ML-r2SCAN+rVV10 gives tetragonal barium tritelluride (100) with a hexagonal BaAgSb(10-10) overlayer an interface dipole of -0.91 eV. ML-HSE06 with spin–orbit coupling gives an aluminum arsenide/AlAsP (P content 87.5%) heterostructure, coherently strained to (110)-oriented Ge a predicted second layer's gap of 1.98 eV. ML-r2SCAN predicts that B<sub>3</sub>Mo<sub>2</sub>Ta<sub>3</sub>Tc<sub>2</sub>W<sub>5</sub> [Pmmm] has a longitudinal sound speed of 5.91 km/s. ML-r2SCAN predicts that InPdSm [P-62m] has a states at the Fermi level of 0.86 per eV per atom. ML-r2SCAN+rVV10 gives ordered Cd<sub>0.75</sub>Zn<sub>0.25</sub>Te [P-43m] an isochoric specific heat at 298 K of 0.212 J/(g K). ML-r2SCAN gives Mg<sub>4</sub>Ni<sub>3</sub> [C2/m] a plasmonic quality −ε1/ε2 at 633 nm of 0.33. ML-r2SCAN predicts that Ga5As3S3 [Pmm2] (at 300 K) has a median speed (heat carriers) of 2.29 km/s. ML-r2SCAN shifted to the HSE06 gap predicts that BeZnSi2As4 [I-4] has an efficiency of an ideal solar cell 0.5 μm thick by direct absorption of 12.4 %. ML-r2SCAN gives Au<sub>4</sub>In<sub>2</sub>IrPd<sub>5</sub>Sn<sub>2</sub> [I4/m] a daylight through a 10 nm film of 27.1 %. ML-r2SCAN predicts that AlO<sub>6</sub>ScZn<sub>3</sub> [Cm] has a largest longitudinal d of 4.1 pC/N. ML-r2SCAN predicts that AuCa<sub>2</sub>Ga<sub>15</sub>Pt<sub>3</sub>Y [P4mm] has a mean interband ε2 from 800 to 2500 nm of 43.4. ML-r2SCAN+rVV10 gives Ag<sub>6</sub>Cs<sub>3</sub>Hf<sub>3</sub>LiTe<sub>11</sub> [Pm] an elastic constant (C13) of 16 GPa. ML-r2SCAN predicts that AgCa<sub>6</sub>Na<sub>2</sub>Pd<sub>3</sub>Rh<sub>3</sub> [R3m] has a Poisson ratio of 0.330. ML-r2SCAN+rVV10 gives Ba2PdP [P21/m] an absorption of a small sphere in water (400 to 700 nm) of 15.0 μm²/μm³. ML-r2SCAN gives Bi<sub>6</sub>Hf<sub>7</sub>Ti<sub>2</sub> [P-3c1] a reflectance (650 nm) of 51.5 %. ML-r2SCAN shifted to the HSE06 gap gives Li<sub>5</sub>O<sub>5</sub>Re [C2/m] an efficiency of an ideal solar cell 0.5 μm thick by direct absorption of 22.3 %. ML-r2SCAN predicts that Cu<sub>2</sub>Si<sub>2</sub>Sr [P-4m2] has a density of 5.15 g/cm³. ML-r2SCAN predicts that C<sub>3</sub>Pb<sub>2</sub>TaWZr<sub>2</sub> [Pnma] has a net moment of 0.000 μB per atom. ML-r2SCAN+rVV10 gives scandium trialuminide (111) on a Si-terminated W5Si3-type pentamolybdenum trisilicide (110) substrate (remark: this method failed a lab check) a work of adhesion (at most twice the metal's surface energy) of 2.54 J/m². ML-r2SCAN predicts that InZn<sub>11</sub>Zr [C2/m] has an absorption of a small sphere in water (400 to 700 nm) of 7.86 μm²/μm³. ML-r2SCAN predicts that Al<sub>3</sub>Si<sub>4</sub>Zn [Pmmm] has a states at Fermi level with spin-orbit coupling of 0.283 per eV per atom. ML-r2SCAN shifted to the HSE06 gap with spin–orbit coupling gives Cl<sub>6</sub>Li<sub>2</sub>SbTl [C222] a refractive index at 589 nm of 2.00. ML-r2SCAN predicts that ScMn7Si2 [R3m] has a hydrostatic bulk modulus of 77 GPa. ML-r2SCAN predicts that MgMn<sub>16</sub>Pd<sub>3</sub>RuSc<sub>3</sub> [P6/mmm] has a colour CIELAB (L*) of 78.4. ML-r2SCAN predicts that Ba5AgIn4 [P4/mmm] has a reflectance (dip in reflectance) of 53.2 %. ML-r2SCAN with spin–orbit coupling predicts that SrIn2MnS6 [C2/c] has a conduction spin splitting of 0.0 meV. ML-r2SCAN+rVV10 predicts that amorphous (ZnO)<sub>0.492</sub>(GeO<sub>2</sub>)<sub>0.439</sub>(Nb<sub>2</sub>O<sub>5</sub>)<sub>0.07</sub> (remark: a learned potential made the glass) has a mean coordination of the cations of 4.51. ML-r2SCAN+rVV10 with HSE06 band edges predicts that a cubic titanium nitride (100)/orthorhombic Si<sub>2</sub>CN<sub>4</sub>(100) Schottky contact (remark: this method failed a lab check) has a hole barrier of 2.94 eV. ML-r2SCAN+rVV10 gives BaPb<sub>2</sub>Sc<sub>4</sub>Te<sub>15</sub>Zr<sub>8</sub> [I4mm] a reflectance (650 nm) of 35.5 %. ML-r2SCAN predicts that ordered Hf<sub>0.25</sub>Zr<sub>0.5</sub>Ti<sub>0.25</sub>O<sub>2</sub> [P1] has an elastic constant (C11) of 339 GPa. ML-r2SCAN predicts that ordered Mg<sub>0.25</sub>Zn<sub>0.5</sub>Hg<sub>0.25</sub>S [I-42m] (absolute temperature 300 K) has a frequency below which heat is carried (90%) of 119 cm-1. ML-r2SCAN+U shifted to the HSE06 gap predicts that B<sub>2</sub>Ca<sub>2</sub>NiO<sub>6</sub> [P1] has a Abbe number of 55.1.